Estimates, from a fitted model

Columns: ML-estimated fundamental band gap [eV]; ML-estimated room-temperature thermal conductivity [W/(cm K)]
Co2P2H12O11 | 4.1 0.0194
LiIn3CuS6 | 1.7 0.0228
CuInPtO2 | 1.1 0.0294
Zn2Te2.7Zr0.3O8 | 3.8 0.0135
Zn0.97Ga0.03Sb0.01O0.99 | 3.2 0.181
Ba1.8Ca1.2V2Te4O16 | 3.0 0.0124
Ca3W0.95Ru0.05O6 | 3.0 0.0270
In2Se6GeCu2 | 1.3 0.0163
ErBiW1.9Mo0.1O9 | 3.2 0.0148
Ca3SSe2 | 4.0 0.074
KBiGe2S6 | 2.1 0.0076
cubic K4GeTe4 (P-43n) | 1.6 0.0072
Sn0.7Sr0.3S | 1.5 0.0090
YMn2InO5 | 2.5 0.0386
Ce2In2Te3P2S | 0.8 0.0097
KZn2GaS4 | 3.5 0.0229
Li2InGaS4 | 3.6 0.0484
Br0.25Cl10.75Nb3RbV | 1.2 0.0159
Cr1.63Te3Sb0.37 | 0.18 0.0149
Sr1.4Ba0.6Zn0.2B2S5.2 | 3.4 0.0107
CoPAs | 0.35 0.147
PdCuO3 | 1.1 0.085
KTi0.42W1.58O6 | 3.3 0.0161
orthorhombic Ba3AlSb3 (Pnma) | 0.8 0.0082